| crystal | symmetry | system | theory | result |
|---|---|---|---|---|
| BaSm2PdO5 | P4/mbm, #127 | at a temperature of 300 K | ML-r²SCAN | κ_lat without phonon-isotope scattering 3.18 W m⁻¹ K⁻¹ |
| Sr3Ir3N2F24 | R-3, #148 | at a temperature of 300 K | ML-r²SCAN | κ_lat without phonon-isotope scattering 0.65 W m⁻¹ K⁻¹ |
| BeGa2GeAs4 | I-42m, #121 | temperature: 300 | ML-r²SCAN | average lattice thermal conductivity κL at 300 K without isotope scattering (Boltzmann transport equation, r2SCAN) 39 W m⁻¹ K⁻¹ |
| KBa2ScO4 | Pnma, #62 | temperature: 300 | ML-r²SCAN | average lattice thermal conductivity κL at 300 K without isotope scattering (Boltzmann transport equation, r2SCAN) 1.66 W m⁻¹ K⁻¹ |